Values estimated by a neural network for possibly hypothetical materials (not simulated directly):

[ML-r2SCAN] cubic N₈Rh₄Si [Fd-3m, #227], neutral rhodium vacancy (V_Rh), μ_Rh at the Rh-rich limit: defect formation energy = 2.32 eV
[ML-r²SCAN+rVV10] La3Cu3Bi4 [I-43d], neutral Bi vacancy, Bi-rich: defect formation energy = 2.98 eV
[ML-r2SCAN] triclinic BeLiO₉P₃ [P-1, #2], neutral lithium vacancy (V_Li), μ_Li at the Li-rich limit: defect formation energy = 6.76 eV
[ML-r²SCAN+rVV10] rhombohedral CoI₁₂Y₇ [R-3, #148], neutral iodine vacancy (V_I), μ_I at the I-rich limit: defect formation energy = 3.36 eV
[ML-r2SCAN] Ga7Fe10Cu2Pt8 [P3m1], neutral Pt vacancy, Pt-rich: defect formation energy = 0.80 eV
[ML-r2SCAN] tetragonal BiInPd₆ [P4/mmm, #123], neutral bismuth vacancy (V_Bi), μ_Bi at the Bi-rich limit: defect formation energy = 2.91 eV
[ML-r2SCAN] monoclinic Au₂SbSr₂ [C2/c, #15], neutral strontium vacancy (V_Sr), μ_Sr at the Sr-rich limit: defect formation energy = 2.52 eV
[ML-r2SCAN] triclinic AgMg₁₉N₄₀Sn₂₀ [P1, #1], neutral nitrogen vacancy (V_N), μ_N at the N-rich limit: defect formation energy = 0.00 eV
[ML-r2SCAN] cubic CoMo₃ [Fm-3m, #225], neutral molybdenum vacancy (V_Mo), μ_Mo at the Mo-rich limit: defect formation energy = 2.18 eV
[ML-r2SCAN] tetragonal AlNb₂Sc₆ [I4/mmm, #139], neutral niobium vacancy (V_Nb), μ_Nb at the Nb-rich limit: defect formation energy = 1.66 eV
[ML-r²SCAN+rVV10] K3LiSn3Te4Se4 [C2/c], neutral Se vacancy, Se-rich: defect formation energy = 1.30 eV
[ML-r2SCAN] trigonal Ir₂RuSc₃ [P-3m1, #164], neutral ruthenium vacancy (V_Ru), μ_Ru at the Ru-rich limit: defect formation energy = 1.32 eV